Output of a DFT surrogate for possibly hypothetical materials:

GaN(000-1) with a Pt3Pb overlayer by ML-r2SCAN with HSE06 band edges (remark: this method failed a lab check) → n-type Schottky barrier 1.76 eV
a-Ta2O5/single-layer MoS2 stack by ML-r2SCAN with hybrid band edges (remark: a learned potential made the glass; this method failed a lab check) → electron tunneling barrier 1.11 eV